Learned estimates of DFT results (not calculations).

ML-r2SCAN+rVV10 with HSE06 band edges run on monolayer ZrS2 on Bi(01-12) (remark: this method failed a lab check) finished: Schottky barrier height for electrons = 0.29 eV
ML-r2SCAN+rVV10 with HSE06 band edges run on Pb(110) contact to 1L-antimonene (remark: this method failed a lab check) finished: Schottky barrier height for electrons = 0.64 eV
ML-r2SCAN+rVV10 with HSE06 band edges run on W(100) contact to 1L-Bi2Se3 (remark: this method failed a lab check) finished: Schottky barrier height for electrons = -0.48 eV
ML-r2SCAN+rVV10 with HSE06 band edges run on Os(10-10) contact to 1L-Bi2Te3 (remark: this method failed a lab check) finished: Schottky barrier height for electrons = -0.48 eV
ML-r2SCAN+rVV10 with HSE06 band edges run on Pd(111) contact to 1L-PtSe2 (remark: this method failed a lab check) finished: Schottky barrier height for electrons = 1.15 eV
ML-r2SCAN+rVV10 with HSE06 band edges run on monolayer BiOCl on RuAl(110) (remark: this method failed a lab check) finished: Schottky barrier height for electrons = -0.26 eV
ML-r2SCAN+rVV10 with HSE06 band edges run on monolayer InSe on Sb(01-12) (remark: this method failed a lab check) finished: Schottky barrier height for electrons = 0.28 eV
ML-r2SCAN+rVV10 with HSE06 band edges run on Sn(101) contact to 1L-h-BN (remark: this method failed a lab check) finished: Schottky barrier height for electrons = 2.82 eV
ML-r2SCAN+rVV10 with HSE06 band edges run on monolayer SnO on Ta(100) (remark: this method failed a lab check) finished: Schottky barrier height for electrons = 1.91 eV
ML-r2SCAN+rVV10 with HSE06 band edges run on Ta(111) contact to 1L-HfSe2 (remark: this method failed a lab check) finished: Schottky barrier height for electrons = 0.29 eV
ML-r2SCAN+rVV10 with HSE06 band edges run on WSi2(110) contact to 1L-MoSe2 (remark: this method failed a lab check) finished: Schottky barrier height for electrons = 0.60 eV
ML-r2SCAN+rVV10 with HSE06 band edges run on As(01-12) contact to 1L-HfS2 (remark: this method failed a lab check) finished: Schottky barrier height for electrons = 0.25 eV
ML-r2SCAN+rVV10 with HSE06 band edges run on MoSi2(110) contact to 1L-α-In2Se3 (octahedral In down) (remark: this method failed a lab check) finished: Schottky barrier height for electrons = -0.52 eV
ML-r2SCAN+rVV10 with HSE06 band edges run on Ir(100) contact to 1L-arsenene (remark: this method failed a lab check) finished: Schottky barrier height for electrons = 0.95 eV
ML-r2SCAN+rVV10 with HSE06 band edges run on monolayer WSe2 on Cu3Au(111) (remark: this method failed a lab check) finished: Schottky barrier height for electrons = 0.73 eV
ML-r2SCAN+rVV10 with HSE06 band edges run on monolayer TiS3 on Rh(110) (remark: this method failed a lab check) finished: Schottky barrier height for electrons = 0.24 eV